Output of a DFT surrogate (not first-principles results)

compound & symmetry & method & remark & result \\
\hline
GeIr$_3$O$_9$ & P2$_1$/m & ML-r2SCAN meta-GGA & probably metallic, and in good metals electrons carry most of the heat & minimum lattice thermal conductivity 1.5 W/(m K) \\
AsCuPd$_4$ & Cmmm & ML-r2SCAN meta-GGA & - & plasmonic quality −ε1/ε2 at 633 nm 0.4 \\
In-Ti-Si-Hf-O glass (cation ratio In:Ti:Si:Hf = 48:37:11:4) & - & ML-r2SCAN+rVV10 & a learned potential made the glass & mean coordination of the cations 5.5 \\
Hf$_2$O$_{23}$Pb$_2$SiTa$_4$Y$_2$ & P1 & ML-r2SCAN meta-GGA & - & distance to the next conduction band 0.9 eV \\
ordered SrTe$_{0.75}$S$_{0.25}$ & R$\bar{3}$m & ML-r2SCAN+rVV10 & - & widest phonon gap 3 cm-1 \\
CaCu$_8$Hf$_4$ & I4/mmm & ML-r2SCAN meta-GGA & - & lowest plasma frequency 2.3 eV \\
AgAl$_3$As$_2$Te$_2$ & P$\bar{4}$m2 & ML-r2SCAN meta-GGA & - & largest longitudinal d 1 pC/N \\
nickel(II) arsenate & P$\bar{1}$ & ML-r2SCAN+U shifted to the HSE06 gap & - & birefringence at long wavelengths 0.06 \\
CsHfKS$_3$ & C2/c & ML-r2SCAN+rVV10 & - & estimated least direct gap 2.6 eV \\
Al$_3$IrSi$_2$Y$_3$ & P$\bar{6}$2m & ML-r2SCAN meta-GGA & - & width of hyperbolic range 0.00 eV \\
BiCs$_2$Li$_4$Sb & Pmm2 & ML-r2SCAN+rVV10 shifted to the HSE06 gap & - & birefringence at long wavelengths 0.07 \\
C$_{28}$H$_{26}$N$_4$O$_6$ & P$\bar{1}$ & ML-r2SCAN with spin–orbit coupling & - & valence spin splitting 0.0 meV \\